Estimates, from a fitted model

Columns: ML-estimated bulk modulus [gigapascals]; ML-estimated energy of formation [eV/atom]
FeAl$_2$S$_4$ is 59, -1.2
Ba$_2$Y$_{0.4}$La$_{0.6}$Cu$_3$O$_{6.85}$ is 110, -2.1
RbZrSN is 77, -1.6
Cd$_7$Os$_3$ is 120, 0.20
AgRuO$_3$ is 120, -0.78
Be$_3$Al$_{1.98}$S$_{0.02}$Si$_6$O$_{18}$ is 180, -3.2
Sr$_3$Fe$_2$Si$_3$O$_{12}$ is 140, -3.0
LaBa$_{0.6}$Ga$_{0.4}$O$_3$ is 120, -3.2
Dy$_2$Hf$_2$O$_5$S$_2$ [I4/mmm] is 140, -3.5
Cr$_2$Sn$_2$O$_7$ is 220, -2.1
As$_5$C$_3$ is 25, 0.61
Fe$_2$GeS$_4$ is 68, -0.52
Nb$_3$Cl$_4$Br$_{3.88}$I$_{0.12}$ is 24, -1.3
K5Eu2AlFe8P10 is 43, -0.69
SrCsF4 [P4/n] is 31, -3.2
CaGeS$_3$ is 40, -1.3
PdBr4 is 15, -0.26
Li$_{2.4}$In$_{0.8}$Ag$_{0.776}$Al$_{0.024}$ is 37, -0.24
S$_{0.9}$Se$_{0.1}$F$_6$ is 5.8, -1.8
AlSe is 30, -1.0
Zn$_2$Al$_2$Sn$_2$O$_9$ is 170, -2.4
Mn$_2$N is 140, -0.38
Fe$_2$PdP is 170, -0.37
ZnH is 49, 0.01